Machine-learning estimates, not calculations

the rhombohedral Ni3S2(10-11)/tetragonal ZrAl3(001) interface was studied in ML-estimated r2SCAN+rVV10, where its ideal work of separation (W_sep) equals 2.51 J/m².

Within ML-estimated r2SCAN+rVV10, the hexagonal Ba4Ta2O9(10-12)/δ-ZnCl2(110) interface is found to have an ideal work of separation (W_sep) of 1 J/m².

Within ML-estimated r2SCAN+rVV10, the α2-Ti3Al(10-10)/cubic LaMg(111) interface is found to have an ideal work of separation (W_sep) of 2.58 J/m².

the InSe(0001) [P-6m2]/trigonal CaMg2Bi2(0001) interface was studied in ML-estimated r2SCAN+rVV10, where its ideal work of separation (W_sep) equals 0.33 J/m².

Cmcm ScGe(010) on Pnma Pt3Ge2(001) was studied in ML-estimated r2SCAN+rVV10, where its ideal work of separation (W_sep) equals 2.22 J/m².

Within ML-estimated r2SCAN+rVV10, an Au(001)/baddeleyite-type ZrO2(111) stack (remark: this method failed a lab check: a work of adhesion's change between two substrates) is found to have a separation work of 0.73 J/m².

the fcc Au(100)/rhombohedral Bi(01-12) interface was studied in ML-estimated r2SCAN+rVV10, where its ideal work of separation (W_sep) equals 1.6 J/m².

a Bi(0001)/TiSi-terminated Ti5Si3(0001) stack was studied in ML-estimated r2SCAN+rVV10 (remark: this method has passed no lab check, and failed one on pairs that react), where its separation work equals 1.22 J/m².

the cubic TaC(100)/tetragonal Hf3Si2(100) interface was studied in ML-estimated r2SCAN+rVV10, where its ideal work of separation (W_sep) equals 2.85 J/m².

Within ML-estimated r2SCAN+rVV10, the tetragonal Zr3Te(101)/orthorhombic VB(001) interface is found to have an ideal work of separation (W_sep) of 3.68 J/m².

the cubic AlSb(110)/cubic CsAu(110) interface was studied in ML-estimated r2SCAN+rVV10, where its ideal work of separation (W_sep) equals 0.65 J/m².

the CaCu5-type ThIr5(0001)/orthorhombic MgB4(001) interface was studied in ML-estimated r2SCAN+rVV10 (remark: this method failed a lab check: work of separation), where its ideal work of separation (W_sep) equals 4.92 J/m².

Within ML-estimated r2SCAN+rVV10, the cubic Cu3TaS4(100)/tetragonal BaMoO4(001) interface is found to have an ideal work of separation (W_sep) of 0.83 J/m².

Within ML-estimated r2SCAN+rVV10, Pnma GdScO3(100) on Cmc21 Bi2SiO5(100) is found to have an ideal work of separation (W_sep) of 2.24 J/m².

the orthorhombic Ca2SnO4(010)/rhombohedral NaTmS2(10-14) interface was studied in ML-estimated r2SCAN+rVV10, where its ideal work of separation (W_sep) equals 1.1 J/m².

an Al(001)/NiSi(210) stack was studied in ML-estimated r2SCAN+rVV10 (remark: this method has passed no lab check, and failed one on pairs that react), where its separation work equals 2.63 J/m².

Within ML-estimated r2SCAN+rVV10, Cmce Ba5Sb4(100) on P-4m2 InGaSb2(001) [zincblende (100)] is found to have an ideal work of separation (W_sep) of 1.04 J/m².

Within ML-estimated r2SCAN+rVV10, Pnma P2O5(100) on Pm-3m ScF3(110) is found to have an ideal work of separation (W_sep) of 0.47 J/m².

the α-Ta(110)/rhombohedral RbHoS2(11-20) interface was studied in ML-estimated r2SCAN+rVV10 (remark: this method failed a lab check: work of separation), where its ideal work of separation (W_sep) equals 1.65 J/m².

Within ML-estimated r2SCAN+rVV10, RuAl(110) on TaN(10−11) (ε-TaN structure) (remark: this method has passed no lab check, and failed one on pairs that react) is found to have a separation work of 3.61 J/m².

the cubic TaIr3(100)/cubic GaP(110) interface was studied in ML-estimated r2SCAN+rVV10 (remark: this method failed a lab check: work of separation), where its ideal work of separation (W_sep) equals 3.94 J/m².

Within ML-estimated r2SCAN+rVV10, R32 Ni3Se2(10-11) on Pm-3m Ti3AlN(100) is found to have an ideal work of separation (W_sep) of 2.63 J/m².

Within ML-estimated r2SCAN+rVV10, the face-centered cubic Ni(100)/orthorhombic AlO2H(100) interface (remark: this method failed a lab check: work of separation) is found to have an ideal work of separation (W_sep) of 0.71 J/m².

the fcc Pd(100)/orthorhombic PdGe(111) interface was studied in ML-estimated r2SCAN+rVV10, where its ideal work of separation (W_sep) equals 3.71 J/m².

Within ML-estimated r2SCAN+rVV10, the tetragonal Ni2B(101)/cubic ZrRu(100) interface is found to have an ideal work of separation (W_sep) of 4.84 J/m².

the hexagonal Nb4AlC3(0001)/L10 MnPt(101) interface was studied in ML-estimated r2SCAN+rVV10, where its ideal work of separation (W_sep) equals 4.23 J/m².

the rock-salt SrPo(100)/tetragonal ZnP2(001) interface was studied in ML-estimated r2SCAN+rVV10, where its ideal work of separation (W_sep) equals 0.99 J/m².

P-3m1 Ag2F(01-11) on R3m GeTe(11-20) was studied in ML-estimated r2SCAN+rVV10 (remark: this method failed a lab check: work of separation), where its ideal work of separation (W_sep) equals 1.03 J/m².

Within ML-estimated r2SCAN+rVV10, the B2 YAg(110)/rhombohedral IrF3(01-12) interface (remark: this method failed a lab check: work of separation) is found to have an ideal work of separation (W_sep) of 3.53 J/m².

Within ML-estimated r2SCAN+rVV10, the hexagonal Sr(10-10)/cubic LiI(100) interface (remark: this method failed a lab check: work of separation) is found to have an ideal work of separation (W_sep) of 0.35 J/m².

Within ML-estimated r2SCAN+rVV10, the cubic YIr2(111)/cubic MgSe(100) interface (remark: this method failed a lab check: work of separation) is found to have an ideal work of separation (W_sep) of 1.83 J/m².

the hexagonal Nb2GaC(0001)/tetragonal Ir3Si(101) interface was studied in ML-estimated r2SCAN+rVV10, where its ideal work of separation (W_sep) equals 6.26 J/m².